Crystal & Functional & Remark & Work of separation [J/m²] \\
\hline
CrB-type VB(111)/Sb(0001) interface & ML-r2SCAN+rVV10 & this method failed a lab check & 1.35 \\
Zr-terminated 211 MAX-type Zr$_2$SnC(0001)/Rh(111) interface & ML-r2SCAN+rVV10 & this method failed a lab check & 5.62 \\
N-terminated TaN(11$\bar{2}$1) (ε-TaN type)/Cd(0001) interface & ML-r2SCAN+rVV10 & this method failed a lab check & 1.32 \\
Sr(111) on V-ended V2AlC(0001) (211 MAX structure) & ML-r2SCAN+rVV10 & this method failed a lab check & 2.05 \\
orthorhombic perovskite-type SrSnO$_3$(001)/Pb(111) interface & ML-r2SCAN+rVV10 & this method failed a lab check & 0.77 \\
X1 oxyorthosilicate-type La$_2$SiO$_5$($\bar{1}$01)/Pb(111) interface & ML-r2SCAN+rVV10 & this method failed a lab check & 0.49 \\
rhombohedral perovskite-type LaAlO$_3$(11$\bar{2}$0)/Ni(111) interface & ML-r2SCAN+rVV10 & this method failed a lab check & 1.47 \\
C(111) (diamond type)/Nb(110) interface & ML-r2SCAN+rVV10 & this method failed a lab check & 2.93 \\
Cd(0001) on B-ended NbB2(0001) (aluminium diboride structure) & ML-r2SCAN+rVV10 & this method failed a lab check & 1.65 \\
aluminium diboride-type ScB$_2$(10$\bar{1}$1)/Ag(001) interface & ML-r2SCAN+rVV10 & this method failed a lab check & 2.18 \\
fluorite-type BaF$_2$(110)/Ni(111) interface & ML-r2SCAN+rVV10 & this method failed a lab check & 0.48 \\
Sr-terminated orthorhombic perovskite-type SrZrO$_3$(101)/Mg(0001) interface & ML-r2SCAN+rVV10 & this method failed a lab check & 0.79 \\
monoclinic tungsten trioxide-type WO$_3$(010)/CuAu(101) interface & ML-r2SCAN+rVV10 & this method failed a lab check & 0.57 \\
rock salt-type BaO(110)/Re(0001) interface & ML-r2SCAN+rVV10 & this method failed a lab check & 1.39 \\
Mo(110) on C-ended W2C(110) (ζ-Fe2N structure) & ML-r2SCAN+rVV10 & this method failed a lab check & 4.44 \\
CrB-type VB(101)/CuPd(110) interface & ML-r2SCAN+rVV10 & this method failed a lab check & 3.87 \\